crystal & symmetry & theory & result \\
\hline
Pd2AuSn2 & P-3m1 & ML-DFT (r2SCAN) & plasma frequency 5.70 eV \\
trigonal YNi$_{4}$In$_{6}$ & No. 164 & ML-DFT (r2SCAN) & plasma frequency 4.24 eV \\
trigonal OGaZn & No. 162 & ML-DFT (r2SCAN) & plasma frequency 4.86 eV \\
orthorhombic CrNiRh$_{2}$ & No. 47 & ML-DFT (r2SCAN) & plasma frequency 4.95 eV \\
Ga2Ni7SbPt3 & C2/m & ML-r²SCAN, from the Fermi surface & ⟨ħω_p⟩ 3.47 eV \\
rhombohedral Mg$_{2}$Ir$_{3}$Ga$_{2}$ & No. 160 & ML-DFT (r2SCAN) & plasma frequency 4.38 eV \\
trigonal YMgNi$_{2}$Al$_{2}$ & No. 164 & ML-DFT (r2SCAN) & plasma frequency 5.04 eV \\
CaCu4Si4 & I4/m & ML-DFT (r2SCAN) & plasma frequency 3.02 eV \\
Ti4Mg9N3 & R-3m & ML-DFT (r2SCAN) & r2SCAN plasma frequency 3.44 eV \\
FeRu5Al6 & Immm & ML-DFT (r2SCAN) & plasma frequency 3.90 eV \\
tetragonal Pm$_{9}$Rh$_{10}$Au$_{5}$ & No. 115 & ML-DFT (r2SCAN) & plasma frequency 2.65 eV \\
Sc10RuAl3 & P63/mmc & ML-DFT (r2SCAN) & plasma frequency 1.42 eV \\
rhombohedral Y$_{4}$Rh$_{9}$Si$_{5}$ & No. 166 & ML-DFT (r2SCAN) & plasma frequency 3.34 eV \\
tetragonal Zr$_{4}$Sc$_{4}$Ga$_{2}$Co & No. 141 & ML-DFT (r2SCAN) & plasma frequency 1.74 eV \\
Os3Pt & P4/mmm & ML-DFT (r2SCAN) & plasma frequency 7.57 eV \\
tetragonal CaRh$_{3}$P & No. 107 & ML-DFT (r2SCAN) & plasma frequency 3.62 eV \\